Task: estimate the ML-r²SCAN+U result for Ni2FeBiMo2O8 [Pmma].
Answer: predicted band-gap energy 1.17 eV

Q: What does ML-r²SCAN+rVV10 give for germanium ditelluride (GeTe2) [I-42d]?
A: The predicted band-gap energy is 0.42 eV.

Task: estimate the ML-r²SCAN result for Fe3Ni5Al [Cmmm].
Answer: predicted band-gap energy 0.00 eV

Task: estimate the ML-r²SCAN+U result for VAs2O6 [P21].
Answer: predicted band-gap energy 1.20 eV

Q: What does ML-r²SCAN give for ordered ScIn0.25Ga0.75 [Pmm2]?
A: The predicted band-gap energy is 0.00 eV.

Task: estimate the ML-r²SCAN result for ScAg4Sn [C2/m].
Answer: predicted band-gap energy 0.00 eV

Q: What does ML-r²SCAN give for Tm4Mg5 [I4/mmm] (remark: 4f levels left out)?
A: The predicted band-gap energy is 0.00 eV.

Task: estimate the ML-r²SCAN+rVV10 result for LaNbSe4 [C2/c].
Answer: predicted band-gap energy 0.79 eV

Q: What does ML-r²SCAN give for Nb5Bi2C4 [P-3m1]?
A: The predicted band-gap energy is 0.00 eV.

Q: What does ML-r²SCAN+rVV10 give for Sc4As2S3 [R-3m]?
A: The predicted band-gap energy is 0.00 eV.

Task: estimate the ML-r²SCAN result for Ga5Ag2 [Pbca].
Answer: predicted band-gap energy 0.00 eV

Q: What does ML-r²SCAN give for BaCd3O4 [Cmmm]?
A: The predicted band-gap energy is 0.42 eV.